{"compound": "ZnCdSe (Zn fraction 0.6875)/In0.875Ga0.125As0.4375P0.5625 heterostructure, (001) orientation, at the in-plane lattice constant of InP", "method": "ML-HSE06+SOC", "predicted bandgap of Zn0.6875Cd0.3125Se [eV]": 1.80}
{"compound": "GaAs/ZnCdSe (Zn fraction 0.9375) heterostructure, (110) orientation, at the in-plane lattice constant of Zn0.5Mg0.5S", "method": "ML-HSE06+SOC", "predicted bandgap of GaAs [eV]": 1.34}
{"compound": "AlGaAs (Al fraction 0.6875)/InGaAs (In fraction 0.25) heterostructure, (001) orientation, at the in-plane lattice constant of GaAs", "method": "ML-HSE06+SOC", "predicted bandgap of Al0.6875Ga0.3125As [eV]": 1.96}
{"compound": "In0.6875Ga0.3125P/AlAs0.75Sb0.25 on InP(001)", "method": "ML-HSE06+SOC", "predicted bandgap of In0.6875Ga0.3125P [eV]": 1.32}
{"compound": "InGaAs (In fraction 0.0625)/InP heterostructure, (001) orientation, at the in-plane lattice constant of InP", "method": "ML-HSE06+SOC", "predicted bandgap of In0.0625Ga0.9375As [eV]": 0.61}
{"compound": "AlGaAs (Al fraction 0.375)/Al0.375Ga0.625As0.9375Sb0.0625 heterostructure, (001) orientation, at the in-plane lattice constant of GaP0.625Sb0.375", "method": "ML-HSE06+SOC", "predicted bandgap of Al0.375Ga0.625As [eV]": 1.75}
{"compound": "In0.3125Ga0.6875As0.3125Sb0.6875/InAlSb (In fraction 0.25) heterostructure, (001) orientation, at the in-plane lattice constant of InAs", "method": "ML-HSE06+SOC", "predicted bandgap of In0.3125Ga0.6875As0.3125Sb0.6875 [eV]": 0.294}
{"compound": "Al0.6875Ga0.3125As0.6875P0.3125/AlGaSb (Al fraction 0.125) heterostructure, (001) orientation, at the in-plane lattice constant of GaAs0.357Sb0.643", "method": "ML-HSE06+SOC", "predicted bandgap of Al0.6875Ga0.3125As0.6875P0.3125 [eV]": 1.23}
{"compound": "InGaP (In fraction 0.25)/Al0.375Ga0.625As0.875Sb0.125 heterostructure, (001) orientation, at the in-plane lattice constant of GaAs", "method": "ML-HSE06+SOC", "predicted bandgap of In0.25Ga0.75P [eV]": 1.93}
{"compound": "In0.3125Al0.6875As0.3125P0.6875/In0.375Al0.3125Ga0.3125As heterostructure, (110) orientation, at the in-plane lattice constant of GaAs", "method": "ML-HSE06+SOC", "predicted bandgap of In0.3125Al0.6875As0.3125P0.6875 [eV]": 2.05}
{"compound": "In0.1875Al0.8125As/MgS0.75Te0.25 on GaAs(001)", "method": "ML-HSE06+SOC", "predicted bandgap of In0.1875Al0.8125As [eV]": 1.86}
{"compound": "Al0.4375Ga0.5625As0.9375Sb0.0625/InAlAs (In fraction 0.4375) heterostructure, (001) orientation, at the in-plane lattice constant of GaAs", "method": "ML-HSE06+SOC", "predicted bandgap of Al0.4375Ga0.5625As0.9375Sb0.0625 [eV]": 1.77}
{"compound": "AlAsP (P fraction 0.6875)/GaAsP (P fraction 0.25) heterostructure, (110) orientation, at the in-plane lattice constant of AlAs0.125P0.875", "method": "ML-HSE06+SOC", "predicted bandgap of AlAs0.3125P0.6875 [eV]": 2.03}
{"compound": "InAs/Al0.375Ga0.625As on InP(001)", "method": "ML-HSE06+SOC", "predicted bandgap of InAs [eV]": 0.323}
{"compound": "In0.9375Al0.0625As0.5P0.5/Hg0.25Zn0.75S0.125Se0.875 heterostructure, (110) orientation, at the in-plane lattice constant of InP", "method": "ML-HSE06+SOC", "predicted bandgap of In0.9375Al0.0625As0.5P0.5 [eV]": 0.99}
{"compound": "In0.0625Al0.5625Ga0.375As/In0.0625Al0.4375Ga0.5As0.375P0.625 heterostructure, (110) orientation, at the in-plane lattice constant of Al0.875Ga0.125Sb", "method": "ML-HSE06+SOC", "predicted bandgap of In0.0625Al0.5625Ga0.375As [eV]": 0.470}